Rough figures, taken from calculations and perturbed at random.

Turning to the MgS0.75Te0.25–Hg0.0625Cd0.9375S heterointerface, coherently strained to (001)-oriented InP, the approximate HSE06 with spin–orbit coupling VBM of the first layer relative to the second layer amounts to about 0.4 eV.
The VBM of the first layer relative to the second layer for In0.6875Al0.3125As0.125Sb0.875/In0.625Ga0.375As0.4375Sb0.5625 on In0.5Ga0.5Sb(001) (remark: a layer has next to no gap), according to approximate HSE06 with spin–orbit coupling, is -0.02 eV.
The approximate HSE06 with spin–orbit coupling functional places the VBM of the first layer relative to the second layer for the In0.4375Ga0.5625As0.75Sb0.25–In0.875Al0.0625Ga0.0625As heterointerface, coherently strained to (001)-oriented InP at about 0.5 eV.
The predicted VBM of the first layer relative to the second layer for the LaScO3–K0.5Ag0.5TaO3 heterointerface, coherently strained to (001)-oriented NdScO3, using approximate dielectric-dependent hybrid with spin–orbit coupling, is -0.16 eV.
Within the approximate HSE06 with spin–orbit coupling approximation, the VBM of the first layer relative to the second layer for the Al0.5625Ga0.4375Sb–InAs0.625Sb0.375 heterointerface, coherently strained to (001)-oriented GaSb (remark: a layer has next to no gap) takes the value -0.10 eV.
According to approximate HSE06 with spin–orbit coupling, the VBM of the first layer relative to the second layer for In0.0625Al0.9375As0.5625P0.4375/Al0.0625Ga0.9375As0.75P0.25 on GaAs(001) equals about -0.45 eV.
Evaluating the VBM of the first layer relative to the second layer for the In0.75Al0.25As–InP heterointerface, coherently strained to (001)-oriented InP with approximate HSE06 with spin–orbit coupling gives 0.31 eV.
As for Al0.6875Ga0.3125Sb/AlSb on AlSb(110), the VBM of the first layer relative to the second layer with approximate HSE06 with spin–orbit coupling comes out at about 0.02 eV.
If approximate dielectric-dependent hybrid with spin–orbit coupling is used for the KNbO3–Ba0.5Sr0.5Zr0.25Ti0.75O3 heterointerface, coherently strained to (001)-oriented K0.5Ag0.5NbO3, the resulting VBM of the first layer relative to the second layer is about -0.10 eV.
Approximate HSE06 with spin–orbit coupling VBM of the first layer relative to the second layer for In0.4375Al0.5625P/AlAs on In0.4375Al0.5625P(001): about -0.3 eV.
This section concerns the MgSe0.9375Te0.0625–ZnSe0.3125Te0.6875 heterointerface, coherently strained to (001)-oriented MgSe0.9375Te0.0625, whose VBM of the first layer relative to the second layer in approximate HSE06 with spin–orbit coupling is -1.46 eV.
Property: VBM of the first layer relative to the second layer; system: AlAs0.1875P0.8125/Al0.5625Ga0.4375As0.125P0.875 on GaP(001); approximate HSE06 with spin–orbit coupling value: -0.37 eV.
Approximate dielectric-dependent hybrid with spin–orbit coupling | the SrZrO3–Y0.5Bi0.5LuO3 heterointerface, coherently strained to (001)-oriented Ca0.5Pb0.5SnO3 | VBM of the first layer relative to the second layer | about -1.62 eV
Approximate dielectric-dependent hybrid with spin–orbit coupling VBM of the first layer relative to the second layer for NaNbO3/LaScO3 on KNbO3(001): 0.12 eV.
This section concerns the In0.0625Al0.5Ga0.4375Sb–Hg0.3125Cd0.6875S0.3125Se0.6875 heterointerface, coherently strained to (110)-oriented InAs, whose VBM of the first layer relative to the second layer in approximate HSE06 with spin–orbit coupling is 1.4 eV.
Q: What is the approximate HSE06 with spin–orbit coupling VBM of the first layer relative to the second layer for Al0.6875Ga0.3125N/Al0.875Ga0.125N on AlN(0001) (remark: this method failed a lab check: barrier for holes)? A: 0.62 eV.
